Machine-learning estimates, not calculations

| Compound | Space group | Case | Method | Result |
|---|---|---|---|---|
| Nb | - | Ga(Nb) diffusing via V(Nb), bcc | ML-r2SCAN | diffusion barrier 0.97 eV |
| zinc-blende SiGe | F-43m | C on Si's site next to interstitial Ni, an ordered alloy | ML-HSE06 | complex binding energy for total charge +1 0.14 eV |
| α-quartz SiO2 | P3221 | interstitial chromium paired with a nitrogen interstitial | ML-estimated HSE06 | pair binding energy (Cr_i(+1) + N_i(-1) → Cr_i–N_i(0)) 2.5 eV |
| Ti | - | vacancy-assisted Be on Ti sites (with V_Ti), hcp | ML-predicted r2SCAN | kinetic barrier to long-range diffusion 0.9 eV |